Surrogate-model predictions

{"formula": "monoclinic HfO2", "sg": "P21/c", "case": "Br on O's site next to N on O's site", "xc": "estimated HSE06", "remark": "shallow levels aren't counted", "transition level above valence band (+3/+2) [eV]": 1.38}
{"formula": "wurtzite AlN", "case": "tin–niobium defect pair (Sn_Al–Nb_Al)", "xc": "ML-predicted HSE06", "remark": "shallow levels aren't counted", "transition level above valence band (-1/-2) [eV]": 5.48}
{"formula": "beta-Ga2O3", "case": "nickel–beryllium defect pair (Ni_i–Be_i)", "xc": "surrogate HSE06", "remark": "shallow levels aren't counted", "transition level above valence band (+3/+2) [eV]": 2.35}
{"formula": "4H-SiC", "case": "manganese–selenium defect pair (Mn_i–Se_C)", "xc": "ML-predicted HSE06", "remark": "shallow levels aren't counted", "transition level above valence band (+1/0) [eV]": 2.74}
{"formula": "diamond cubic Si", "sg": "Fd-3m", "case": "selenium–oxygen defect pair (Se_Si–O_Si)", "xc": "estimated HSE06", "remark": "shallow levels aren't counted", "transition level above valence band (+1/0) [eV]": 0.82}
{"formula": "quartz-type GeO2", "case": "magnesium–aluminum defect pair (Mg_Ge–Al_Ge)", "xc": "ML-estimated HSE06", "remark": "shallow levels aren't counted", "transition level above valence band (-1/-2) [eV]": 3.38}
{"formula": "bromellite (BeO)", "case": "gallium–fluorine defect pair (Ga_Be–F_O)", "xc": "ML-estimated HSE06", "remark": "shallow levels aren't counted", "transition level above valence band (0/-2) [eV]": 7.74}
{"formula": "hafnium zirconium oxide HfZrO4", "sg": "Pc", "case": "iron–nitrogen defect pair (Fe_i–N_O), ordered arrangement of the alloy atoms", "xc": "ML-HSE06", "remark": "shallow levels aren't counted", "transition level above valence band (+4/+3) [eV]": 1.18}